ML estimates for known or invented materials.

When a (10-10)-oriented surface of hexagonal calcium gallium arsenide (Ca3GaAs3) [P6_3/m] is calculated with ML-RPBE, the RPBE ΔE_ads(*N) is 0.96 eV.
When an Al substitutional on Mg in tetragonal copper magnesium gallium selenide (CuMg2GaSe4) [I-42m] is calculated with ML-HSE06 (remark: further charges may be stable), the (+1/0) level relative to the valence band maximum is 2.21 eV.